Estimated by a model fitted to DFT

estimated r²SCAN+rVV10 predicts that Fm-3m Cs2PtCl6(110) on Fddd Sc2Te3(001) has a work of separation of 0.27 J m-2.
estimated r²SCAN+rVV10 gives tetragonal Sn (101) grown on hexagonal NiSb (0001) a work of separation of 2.72 J m-2.
estimated r²SCAN+rVV10 predicts that cubic SrMg (100) grown on rhombohedral MoB₂ (101̄1) has a work of separation of 3.25 J m-2.
estimated r²SCAN+rVV10 predicts that face-centered cubic Rh (111) grown on monoclinic Pt₅Se₄ (001) has a work of separation of 2.27 J m-2.
estimated r²SCAN+rVV10 gives Pnnm Pd2B(010) on F-43m ZnS(110) (remark: this method failed a lab check: work of separation) a work of separation of 1.07 J m-2.
estimated r²SCAN+rVV10 gives P-6m2 MoP(0001) on P-62m Pt2Ge(10-10) a work of separation of 4.41 J m-2.
estimated r²SCAN+rVV10 gives Pnma PtSi(011) on Fm-3m Ag(111) a work of separation of 2.1 J m-2.
estimated r²SCAN+rVV10 predicts that MgCu2-type HfMo₂ (110) grown on face-centered cubic Au (100) has a work of separation of 4.19 J m-2.